ML estimates (not calculations).

We ran ML-r2SCAN+rVV10 with HSE06 band edges on monolayer HfS2 on Ti2CCl2 (remark: this method failed a lab check) and found that its electron barrier height is 0.25 eV.
We ran ML-r2SCAN+rVV10 with HSE06 band edges on the Zn(101̄0)/ML SnS junction (remark: this method failed a lab check) and found that its electron barrier height is 0.94 eV.
When the Ag(100)/ML Bi₂Se₃ junction is calculated with ML-r2SCAN+rVV10 with HSE06 band edges (remark: this method failed a lab check), the electron barrier height is -0.89 eV.
When monolayer MoS2 on Ni(100) is calculated with ML-r2SCAN+rVV10 with HSE06 band edges (remark: this method failed a lab check), the electron barrier height is 0.82 eV.
When the CoSi₂(111)/ML BiOI junction is calculated with ML-r2SCAN+rVV10 with HSE06 band edges (remark: this method failed a lab check), the electron barrier height is 0.06 eV.
When the Cu(100)/ML antimonene junction is calculated with ML-r2SCAN+rVV10 with HSE06 band edges (remark: this method failed a lab check), the electron barrier height is 0.74 eV.
When the Ag(111)/ML WSSe (S side down) junction is calculated with ML-r2SCAN+rVV10 with HSE06 band edges (remark: this method failed a lab check), the electron barrier height is 0.33 eV.
We ran ML-r2SCAN+rVV10 with HSE06 band edges on the VN(100)/ML BiOI junction (remark: this method failed a lab check) and found that its electron barrier height is -0.51 eV.
When the Cu(100)/ML HfSe₂ junction is calculated with ML-r2SCAN+rVV10 with HSE06 band edges (remark: this method failed a lab check), the electron barrier height is 0.20 eV.
We ran ML-r2SCAN+rVV10 with HSE06 band edges on the NiSi₂(110)/ML WSSe (S side down) junction (remark: this method failed a lab check) and found that its electron barrier height is 0.87 eV.
When the TiC(100)/ML TiS₃ junction is calculated with ML-r2SCAN+rVV10 with HSE06 band edges (remark: this method failed a lab check), the electron barrier height is 0.24 eV.
When the Ti₂CCl₂/ML GaSe junction is calculated with ML-r2SCAN+rVV10 with HSE06 band edges (remark: this method failed a lab check), the electron barrier height is 1.36 eV.
We ran ML-r2SCAN+rVV10 with HSE06 band edges on the VS₂/ML PtTe₂ junction (remark: this method failed a lab check) and found that its electron barrier height is 0.91 eV.
When the Rh(111)/ML ZrS₃ junction is calculated with ML-r2SCAN+rVV10 with HSE06 band edges (remark: this method failed a lab check), the electron barrier height is 0.34 eV.
When the CuZn(110)/ML BiOI junction is calculated with ML-r2SCAN+rVV10 with HSE06 band edges (remark: this method failed a lab check), the electron barrier height is -0.32 eV.
We ran ML-r2SCAN+rVV10 with HSE06 band edges on the Zn(0001)/ML PdSe₂ junction (remark: this method failed a lab check) and found that its electron barrier height is 0.72 eV.
When the Rh(100)/ML BiOBr junction is calculated with ML-r2SCAN+rVV10 with HSE06 band edges (remark: this method failed a lab check), the electron barrier height is -0.38 eV.
When the Au(111)/ML WSSe (Se side down) junction is calculated with ML-r2SCAN+rVV10 with HSE06 band edges (remark: this method failed a lab check), the electron barrier height is 1.15 eV.
When the Mo(111)/ML WSi₂N₄ junction is calculated with ML-r2SCAN+rVV10 with HSE06 band edges (remark: this method failed a lab check), the electron barrier height is 0.26 eV.
We ran ML-r2SCAN+rVV10 with HSE06 band edges on monolayer PtTe2 on Sb(01-12) (remark: this method failed a lab check) and found that its electron barrier height is 0.56 eV.
We ran ML-r2SCAN+rVV10 with HSE06 band edges on the Ag(100)/ML ZrS₂ junction (remark: this method failed a lab check) and found that its electron barrier height is 0.31 eV.
When the RuO₂(110)/ML GaSe junction is calculated with ML-r2SCAN+rVV10 with HSE06 band edges (remark: this method failed a lab check), the electron barrier height is 2.09 eV.
When monolayer WSi2N4 on Ta2Se is calculated with ML-r2SCAN+rVV10 with HSE06 band edges (remark: this method failed a lab check), the electron barrier height is 0.84 eV.
When the TiSe₂/ML ZrSe₂ junction is calculated with ML-r2SCAN+rVV10 with HSE06 band edges (remark: this method failed a lab check), the electron barrier height is 0.54 eV.